Machine-learning estimates, not calculations

| Compound | Method | Remark | Result |
|---|---|---|---|
| Sc (0001) on Sr₂TiO₄ (001) | estimated r2SCAN+rVV10 | this method failed a lab check: a work of adhesion's change between two substrates | reversible work per unit area to separate the interface into two free surfaces 1.7 J/m^2 |
| Sr₂Ge (100) (Pnma)/MgSiN₂ (010) (Pna2₁) | estimated r2SCAN+rVV10 | - | work per unit area to separate the interface into two free surfaces 1.1 J/m^2 |
| YGa₂ (0001) (P6/mmm)/SrCuAs (112̄0) (P6₃/mmc) | estimated r2SCAN+rVV10 | this method failed a lab check: work of separation | work per unit area to separate the interface into two free surfaces 1.9 J/m^2 |
| R-3m RbLuS2(10-11) on R-3m Cs2O(10-14) | estimated r2SCAN+rVV10 | - | work per unit area to separate the interface into two free surfaces 0.4 J/m^2 |
| ThGe (100) (Fm3̄m)/Fe (110) (Im3̄m) | estimated r2SCAN+rVV10 | - | work per unit area to separate the interface into two free surfaces 3.1 J/m^2 |
| Mo₂B (211) (I4/mcm)/Na (100) (Im3̄m) | estimated r2SCAN+rVV10 | - | work per unit area to separate the interface into two free surfaces 1.3 J/m^2 |
| La₂O₂Te (101) (I4/mmm)/ScVO₄ (100) (I4₁/amd) | estimated r2SCAN+rVV10 | - | work per unit area to separate the interface into two free surfaces 0.7 J/m^2 |
| HoHg (110) (Pm3̄m)/Na (111) (Im3̄m) | estimated r2SCAN+rVV10 | - | work per unit area to separate the interface into two free surfaces 0.9 J/m^2 |
| I4/mmm La2BiO2(103) on F-43m BeTe(110) | estimated r2SCAN+rVV10 | this method failed a lab check: work of separation | work per unit area to separate the interface into two free surfaces 0.8 J/m^2 |
| Mo (110) (Im3̄m)/NiSi (111) (Pnma) | estimated r2SCAN+rVV10 | - | work per unit area to separate the interface into two free surfaces 4.5 J/m^2 |
| BaMg₂Bi₂ (101̄1) (P3̄m1)/CaZnF₄ (101) (I4₁/a) | estimated r2SCAN+rVV10 | - | work per unit area to separate the interface into two free surfaces 1.1 J/m^2 |
| CoPt (100) (P4/mmm)/ScS (100) (Fm3̄m) | estimated r2SCAN+rVV10 | - | work per unit area to separate the interface into two free surfaces 3 J/m^2 |
| Cu3Au(111) on Ti-ended Ti5Si3(10−11) (Mn5Si3 structure) | estimated r2SCAN+rVV10 | this method has passed no lab check, and failed one on pairs that react | reversible work per unit area to separate the interface into two free surfaces 3.3 J/m^2 |
| PdCoO₂ (0001) (R3̄m)/YCuS₂ (100) (Pnma) | estimated r2SCAN+rVV10 | this method failed a lab check: work of separation | work per unit area to separate the interface into two free surfaces 2.3 J/m^2 |
| Os (101̄0) (P6₃/mmc)/ScGe (001) (Cmcm) | estimated r2SCAN+rVV10 | - | work per unit area to separate the interface into two free surfaces 3.6 J/m^2 |
| Pm-3m Po(100) on Fm-3m PaN(100) | estimated r2SCAN+rVV10 | - | work per unit area to separate the interface into two free surfaces 1.6 J/m^2 |
| P6/mmm YCo5(11-21) on Pnma BaCu2Se2(001) | estimated r2SCAN+rVV10 | this method failed a lab check: work of separation | work per unit area to separate the interface into two free surfaces 2.9 J/m^2 |
| Pd₇Se₂ (001) (P2₁/c)/Hf₅Al₃N (101̄0) (P6₃/mcm) | estimated r2SCAN+rVV10 | - | work per unit area to separate the interface into two free surfaces 3.9 J/m^2 |
| MoSi₂ (101) (I4/mmm)/NaF (100) (Fm3̄m) | estimated r2SCAN+rVV10 | this method failed a lab check: work of separation | work per unit area to separate the interface into two free surfaces 0.5 J/m^2 |
| Pm-3m FeCo(110) on F-43m CdS(110) | estimated r2SCAN+rVV10 | this method failed a lab check: work of separation | work per unit area to separate the interface into two free surfaces 1.9 J/m^2 |
| Mo₂B (211) (I4/mcm)/CdS (100) (F4̄3m) | estimated r2SCAN+rVV10 | this method failed a lab check: work of separation | work per unit area to separate the interface into two free surfaces 2.5 J/m^2 |
| TaN (112̄0) (P6̄2m)/NaScO₂ (101̄4) (R3̄m) | estimated r2SCAN+rVV10 | this method failed a lab check: work of separation | work per unit area to separate the interface into two free surfaces 0.6 J/m^2 |
| Fm-3m InTe(111) on Fd-3m Si(111) | estimated r2SCAN+rVV10 | this method failed a lab check: work of separation | work per unit area to separate the interface into two free surfaces 1.7 J/m^2 |
| Fm-3m NbC(100) on Cmcm FeAl6(001) | estimated r2SCAN+rVV10 | - | work per unit area to separate the interface into two free surfaces 2 J/m^2 |